Estimated by a model fitted to DFT

Si-terminated W5Si3 (110) covered by Rh (111) by estimated r²SCAN+rVV10 (remark: this method has passed no lab check, and failed one on pairs that react) => work of separation 4.7 J/m²
cubic FeNi3 (110) grown on rhombohedral Ba2BiSbO6 (11-20) by estimated r²SCAN+rVV10 (remark: this method failed a lab check: work of separation) => work of separation 2.33 J/m²
BaF2 (111) covered by Sr (111) by estimated r²SCAN+rVV10 (remark: this method failed a lab check: a work of adhesion's change between two substrates) => work of separation 0.53 J/m²
Fd-3m ZrW2(100) on C2221 Y3TaO7(010) by estimated r²SCAN+rVV10 (remark: this method failed a lab check: work of separation) => work of separation 1.91 J/m²
Sr2TiO4 (001) covered by Cu3Au (111) by estimated r²SCAN+rVV10 (remark: this method failed a lab check: a work of adhesion's change between two substrates) => work of separation 0.91 J/m²
cubic YB6 (111) grown on hexagonal NbN (10-11) by estimated r²SCAN+rVV10 => work of separation 2.66 J/m²
P63/mcm Zr5Al3C(0001) on R-3m KNdS2(0001) by estimated r²SCAN+rVV10 (remark: this method failed a lab check: work of separation) => work of separation 0.72 J/m²
hexagonal ZrB2 (10-11) grown on bcc Ta (111) by estimated r²SCAN+rVV10 => work of separation 3.92 J/m²